Surrogate-model predictions

| Crystal | Method | Remark | W_sep [J/m²] |
|---|---|---|---|
| cubic Co2MnGa(100)/tetragonal SrS2(112) | ML-r²SCAN+rVV10 | this method failed a lab check: work of separation | 2.1 |